Estimated by a model fitted to DFT

beta-Ga2O3, iron on the gallium site next to a phosphorus atom occupying an oxygen site | ML-estimated HSE06 (remark: shallow levels aren't counted) | transition level above valence band (0/-1): 2.83 eV
molybdenite (MoS2) (P63/mmc), first-neighbour pair formed by one Cr atom in an interstitial position and a single Ga atom replacing Mo | ML-estimated HSE06 (remark: shallow levels aren't counted) | energy of the 0/-1 transition above the valence band top: 0.51 eV
wurtzite GaN (P63mc), one S atom in place of a host N atom and substitutional Mn on the Ga site side by side | ML-HSE06 (remark: shallow levels aren't counted) | +2/+1 level, VBM-referenced: 0.26 eV
monoclinic ZrO2 (P21/c), nearest-neighbour pair of the In-on-Zr substitution and F substituting for O | surrogate HSE06 (remark: shallow levels aren't counted) | transition level for +1/0 relative to the VBM: 0.34 eV
polar orthorhombic HfO2, boron substituting for hafnium next to a calcium atom occupying a hafnium site | estimated HSE06 (remark: shallow levels aren't counted) | 0/-1 level relative to the VBM: 1.06 eV
4H-SiC (P63mc), N on C's site next to interstitial Cl | ML-predicted HSE06 (remark: shallow levels aren't counted) | +2/0 charge-state transition energy above the VBM: 1.69 eV
Hf0.5Zr0.5O2 in hafnia's polar orthorhombic form, with Hf and Zr in alternate (001) planes, 1NN complex of one Ge atom in place of a host Zr atom with the C_O substitutional defect | ML-estimated HSE06 (remark: shallow levels aren't counted) | location of ε(-2/-3) above the valence band edge: 5.4 eV
HfSiO4 (I41/amd), single Mg atom replacing Si immediately neighbouring a single C atom replacing O | ML-predicted HSE06 (remark: shallow levels aren't counted) | thermodynamic charge transition level (-1/-2) from the valence band: 4.27 eV
θ-Al2O3, Ba on Al's site next to interstitial Cl | ML-estimated HSE06 (remark: shallow levels aren't counted) | 0/-1 charge-state transition energy above the VBM: 3.04 eV
cubic Y2O3, complex of Cd at an Y site and interstitial H | ML-HSE06 (remark: shallow levels aren't counted) | transition level above valence band (+2/+1): 0.4 eV
h-BN (P63/mmc), As-on-N substitution as a nearest neighbour of a single Ni interstitial | ML-HSE06 (remark: shallow levels aren't counted) | 0/-1 charge-state transition energy above the VBM: 4.89 eV
hexagonal La2O3, substitutional Se on the O site and a vacancy on the O sublattice side by side | ML-HSE06 (remark: shallow levels aren't counted) | location of ε(-2/-3) above the valence band edge: 5.3 eV